ordered Mg₀.₂₅Zn₀.₇₅O [Cmcm, No. 63] / ML-DFT-r2SCAN / electron band mass: 0.269 m_e
crystalline CdScC₂/a-ZrO₂ / ML-DFT-r2SCAN (remark: a learned potential made the glass; this method failed a lab check) / effective work function (EWF): 3.64 eV
ZnTaTc [P4/mmm, No. 123], (211) surface plane / an ML model of the study of adsorption in HSE06+D4 (starting from r2SCAN's structures) / adsorption energy of fluorine from HSE06 with the D4 dispersion correction: -2.24 eV
InGaSb (6.25% In)/InAlAs (31.25% In) interface, pseudomorphic on In₀.₆₂₅Ga₀.₃₇₅As₀.₄₃₇₅P₀.₅₆₂₅(110) / ML-HSE06 + SOC (remark: this method failed a lab check) / valence-band offset (In₀.₀₆₂₅Ga₀.₉₃₇₅Sb minus In₀.₃₁₂₅Al₀.₆₈₇₅As): 1.40 eV
Rh₃Te₂ in contact with Si (001) / ML-r2SCAN with HSE06 band edges (remark: this method failed a lab check) / electron barrier height: 0.62 eV
SrSn [Pnma, No. 62] / ML-DFT-r2SCAN / estimated E_gap: 0.00 eV
As₂Te₃ (100) covered by FeNi₃ (111) / ML-r2SCAN+rVV10 with HSE06 band edges (remark: this method failed a lab check) / electron barrier height: 0.17 eV
FeSF [Pnma, No. 62] / ML-r2SCAN+U / formation enthalpy: -1.28 eV atom⁻¹
RuO [P6̄2m, No. 189], (101̄0) surface plane / ML-DFT-r2SCAN / WF: 4.89 eV
MgF₂ (110) covered by Co₂Si (001) / ML-r2SCAN+rVV10 with HSE06 band edges (remark: this method failed a lab check) / electron barrier height: 2.97 eV
As₂₀S₅₈Si₂₂ glass / ML-DFT-HSE06 (remark: a learned potential made the glass) / estimated electronic band gap ignoring tail states: 3.15 eV
MgVZnMoF16 [P321] / ML-r2SCAN+rVV10 / formation enthalpy: -2.74 eV atom⁻¹
Al0.6875Ga0.3125Sb/In0.3125Al0.6875As0.25Sb0.75 on AlAs0.25Sb0.75(110) / ML-HSE06 + SOC (remark: this method failed a lab check) / conduction-band offset (In₀.₃₁₂₅Al₀.₆₈₇₅As₀.₂₅Sb₀.₇₅ minus Al₀.₆₈₇₅Ga₀.₃₁₂₅Sb): -0.01 eV
Bi12As4S7O21 [P-1] / ML-DFT-r2SCAN / formation enthalpy: -1.14 eV atom⁻¹
W₂₅Re₃GeAs [P4mm, No. 99], (210) surface plane / ML-DFT-r2SCAN / WF: 4.50 eV
lutetium tantalate (LuTaO₄) [C2/c, No. 15], substitutional nitrogen impurity at the oxygen site (N_O) / ML-DFT-HSE06 (remark: further charges may be stable) / (+/0) charge transition level above the VBM: 1.74 eV